These calculated values have been blurred a little, so none is exact

cubic BN, La_int(+3) / approximate r2SCAN (remark: In r2SCAN a form with the displaced host atom further from the guest, or the host further rearranged, lies up to 1.0 eV below the lowest compact form) / diffusion barrier (in all three dimensions): 4.5 eV
zinc-blende GaAs, diffusing Br interstitials [-1] / approximate r2SCAN / migration barrier (in all three dimensions): 0.43 eV